- Ga$_8$Al$_3$AsP$_{10}$ (C2): ML-DFT (r2SCAN) effective d$_{33}$ along the optimum direction 1.1 pC/N
- Ca2Mo3O8 (P63mc): ML-r²SCAN+U and HSE06 effective d$_{33}$ along the optimum direction 6.0 pC/N
- WTa$_{12}$O$_{33}$ (C2): ML-DFT (r2SCAN) effective d$_{33}$ along the optimum direction 0.6 pC/N
- NdGa$_3$B$_4$Se$_{12}$ (R32): ML-DFT (r2SCAN) effective d$_{33}$ along the optimum direction 8.9 pC/N
- P2Te2O9 (Cc): ML-DFT (r2SCAN) effective d$_{33}$ along the optimum direction 5.0 pC/N
- Nb$_2$Ca$_2$Se$_7$ (P2$_1$): ML-DFT (r2SCAN) effective d$_{33}$ along the optimum direction 16.1 pC/N
- Mo$_2$MgO$_6$ (Pmn2$_1$): ML-r²SCAN+U and HSE06 effective d$_{33}$ along the optimum direction 22.1 pC/N
- CdBeS2 (Cm): ML-DFT (r2SCAN) effective d$_{33}$ along the optimum direction 2.3 pC/N
- UFeLaSrO$_6$ (P1): ML-r²SCAN+U and HSE06 effective d$_{33}$ along the optimum direction 5.1 pC/N
- GaLaOS$_2$ (Pca2$_1$): ML-DFT (r2SCAN) effective d$_{33}$ along the optimum direction 1.8 pC/N
- C$_{12}$H$_8$Br$_2$N$_2$O$_2$Os (Pc): ML-r²SCAN+rVV10 and r²SCAN effective d$_{33}$ along the optimum direction 6.1 pC/N
- ScCu$_2$YTe$_4$ (P2$_1$): ML-DFT (r2SCAN) effective d$_{33}$ along the optimum direction 5.3 pC/N
- LaSiAsP$_2$ (Pna2$_1$): ML-r²SCAN and HSE06 effective d$_{33}$ along the optimum direction 3.5 pC/N
- ordered Ga$_{0.2}$Al$_{0.8}$N (Imm2): ML-r²SCAN+rVV10 and r²SCAN effective d$_{33}$ along the optimum direction 2.4 pC/N
- InAlSbP (P$\bar{4}$m2): ML-r²SCAN+rVV10 and r²SCAN effective d$_{33}$ along the optimum direction 0.7 pC/N
- Cu3YNi2O8 (P1): ML-r²SCAN+U and HSE06 effective d$_{33}$ along the optimum direction 8.2 pC/N
- GaLi$_3$SiS$_5$ (Pna2$_1$): ML-DFT (r2SCAN) effective d$_{33}$ along the optimum direction 5.0 pC/N
- Ba3Mg12Al4Sn3O22F10 (Ima2): ML-DFT (r2SCAN) effective d$_{33}$ along the optimum direction 4.2 pC/N
- Mn$_3$Sn$_2$O$_8$ (P6$_3$mc): ML-r²SCAN+U and HSE06 effective d$_{33}$ along the optimum direction 3.5 pC/N
- In$_7$AsP$_6$ (Cmc2$_1$): ML-r²SCAN+rVV10 and r²SCAN effective d$_{33}$ along the optimum direction 0.9 pC/N
- chalcopyrite AlAgTe$_2$: ML-r²SCAN+rVV10 and r²SCAN effective d$_{33}$ along the optimum direction 2.0 pC/N
- Cr₄AlLiSe₈ (#216): ML-r²SCAN and HSE06 effective d$_{33}$ along the optimum direction 1.1 pC/N
- AlIn$_4$LiS$_8$ (F$\bar{4}$3m): ML-r²SCAN+rVV10 and r²SCAN effective d$_{33}$ along the optimum direction 1.4 pC/N
- TiZn$_2$O$_4$ (C2): ML-DFT (r2SCAN) effective d$_{33}$ along the optimum direction 3.1 pC/N
- TiPa2IrO6 (R3): ML-r²SCAN+U and HSE06 effective d$_{33}$ along the optimum direction 15.4 pC/N
- NiI$_2$O$_6$ (P2$_1$): ML-r²SCAN and HSE06 effective d$_{33}$ along the optimum direction 48.9 pC/N
- Sr$_2$Y$_5$O$_{12}$ (Pmn2$_1$): ML-r²SCAN+U and HSE06 effective d$_{33}$ along the optimum direction 2.3 pC/N
- Al$_2$GeTe (I$\bar{4}$2d): ML-r²SCAN+rVV10 and r²SCAN effective d$_{33}$ along the optimum direction 2.4 pC/N
- SnLa$_2$MgO$_6$ (R3): ML-DFT (r2SCAN) effective d$_{33}$ along the optimum direction 11.5 pC/N
- CoCrCa$_2$O$_7$ (Cm): ML-r²SCAN+U and HSE06 effective d$_{33}$ along the optimum direction 5.1 pC/N
- Zn$_3$BaSe$_4$ (P$\bar{4}$3m): ML-DFT (r2SCAN) effective d$_{33}$ along the optimum direction 2.9 pC/N
- IrMnCaO$_6$ (P312): ML-r²SCAN+U and HSE06 effective d$_{33}$ along the optimum direction 1.6 pC/N